Estimates, from a fitted model

# ML-estimated high-frequency dielectric constant; ML-estimated Debye temperature [K]; ML-estimated volume per atom [Å³]; ML-estimated thermal conductivity λ [W/(cm K)]
Ag3Ga3Ge7S20 5.7 249 22.5 0.010
Fe2Si6Sb6P14Se9 12.5 295 22.1 0.019
Hf0.7Y0.3O1.9 4.24 466 12.16 0.030
Fe1.95Cr0.05O3 6.7 582 10.13 0.10
SnS0.93Se0.07 13.7 221 24.6 0.011
CoBr 4.90 168 21.9 0.030
Ga0.96Mg0.04V3O9 4.09 401 14.21 0.031
Ba2Y2Te5 6.9 184 36.4 0.009
Mn7AsSe12 9.8 234 22.4 0.014
Cs7Ge5C12O13 2.79 205 20.7 0.017
CaPb2O2Cl2 4.22 180 22.2 0.013